{"formula": "cubic KMnF3(100)/cubic CoCr2O4(100) heterointerface", "xc": "ML-r2SCAN+rVV10 with HSE06 band edges", "band offset VBM(KMnF3) − VBM(CoCr2O4) [eV]": -0.79}
{"formula": "SrNb2O6 (strontium metaniobate)", "sg": "Pbam", "case": "strontium interstitial migration, ion charge: 2, path: the easiest", "xc": "ML-r2SCAN on a learned potential's paths", "migration barrier [eV]": 3.00}
{"formula": "Sr4BiP2", "sg": "I-42d", "case": "(100) face", "xc": "ML-r2SCAN+rVV10", "surface energy [J m-2]": 0.65}
{"formula": "trigonal SnSe2(0001)/SiO2(001) [I-42d] heterointerface, lattice match 2", "xc": "ML-r2SCAN+rVV10 with HSE06 band edges", "band offset VBM(SnSe2) − VBM(SiO2) [eV]": 3.11}
{"formula": "NbGaO4", "sg": "I41/amd", "xc": "ML-r2SCAN", "average linear thermal expansivity at room temperature [ppm/K]": 4.1}
{"formula": "ZnxCd1−xSe (x = 0.4375)/In0.3125Al0.6875As0.9375P0.0625 heterojunction, coherently strained to (001)-oriented Hg0.5Cd0.5Se", "xc": "ML-HSE06 + SOC", "remark": "this method failed a lab check", "band offset CBM(In0.3125Al0.6875As0.9375P0.0625) − CBM(Zn0.4375Cd0.5625Se) [eV]": 0.51}
{"formula": "BaTe (barium telluride)", "sg": "P63/mmc", "case": "substitutional hydrogen on the tellurium site", "xc": "an ML model of the study of a defect (r2SCAN+rVV10, against HSE06's band edges, with one trapped carrier's self-interaction removed)", "remark": "further charges may be stable", "energy of formation of the defect with the Fermi energy at the gap centre, in the growth limit that favours it [eV]": 1.56}
{"formula": "glassy Ge–As–Te (39 at.% Ge, 27 at.% As and 34 at.% Te)", "xc": "ML-r2SCAN with HSE06's shift", "remark": "a learned potential made the glass; this method failed a lab check", "estimated Tauc gap [eV]": 0.43}
{"formula": "RbZr2O2I", "sg": "P63mc", "case": "(0001) face", "xc": "ML-r2SCAN", "WF [eV]": 2.55}
{"formula": "C15 PrMg2(100)/cubic CaO(100) contact", "xc": "ML-r2SCAN+rVV10 with HSE06 band edges", "remark": "this method failed a lab check; 4f levels left out", "n-type barrier height [eV]": 1.22}
{"formula": "Sr2BaS3", "sg": "Pnma", "case": "antisite barium on the sulfur sublattice", "xc": "ML-HSE06", "remark": "further charges may be stable", "(+/0) thermodynamic transition level above the valence band edge [eV]": 2.91}
{"formula": "V2AlC/Si(110) interface", "xc": "ML-r2SCAN", "interfacial energy per unit area (γ_int) [J m-2]": 0.45}
{"formula": "Cs6Ca4V6Rh4Se5", "sg": "P-6m2", "xc": "ML-PBEsol", "formation energy from the elements [eV/atom]": -0.66}
{"formula": "TlCeSiS4", "sg": "P21", "xc": "ML-r2SCAN+rVV10", "bulk elastic modulus [GPa]": 31.3}
{"formula": "hexagonal AuSn(10-11)/SiO2(001) [P43212] contact", "xc": "ML-r2SCAN+rVV10 with HSE06 band edges", "remark": "this method failed a lab check", "n-type barrier height [eV]": 3.68}
{"formula": "RaAl2Si2O8", "sg": "C2/c", "case": "(11-1) face, from the bulk band edges", "xc": "ML-r2SCAN", "ionisation energy [eV]": 7.26}
{"formula": "Sc2PtSi3", "sg": "P21/m", "xc": "ML-r2SCAN", "formation energy from the elements [eV/atom]": -0.88}
{"formula": "Cs2Ni3USe6", "sg": "C2", "xc": "ML-r2SCAN+rVV10", "hole mass [mₑ]": 5.6}
{"formula": "Hf5Ga3S", "sg": "P63/mcm", "case": "(10-11) face", "xc": "ML-r2SCAN", "WF [eV]": 3.66}
{"formula": "Fe2PdSn4", "sg": "R-3m", "xc": "ML-r2SCAN", "free-carrier plasma frequency [eV]": 4.32}
{"formula": "W2O5(SeO4)", "sg": "P21/c", "xc": "ML-HSE06+D3", "estimated E_gap [eV]": 3.38}
{"formula": "Mg4Zn6HgO8", "sg": "R3m", "xc": "ML-r2SCAN", "formation energy from the elements [eV/atom]": -1.92}
{"formula": "Au10Se4S13", "sg": "Cm", "case": "antisite selenium on the gold sublattice, under the most favorable growth conditions for the defect", "xc": "ML-r2SCAN with HSE06 band edges", "remark": "further charges may be stable", "ΔHf (EF = E_VBM + Eg/2) [eV]": 0.76}
{"formula": "4H-SiC covered by a-Al0.7Sm0.3Se1.5", "xc": "ML-r2SCAN with hybrid band edges", "remark": "a learned potential made the glass; this method failed a lab check; 4f levels left out", "conduction band discontinuity (Al0.7Sm0.3Se1.5 minus 4H-SiC) [eV]": 0.58}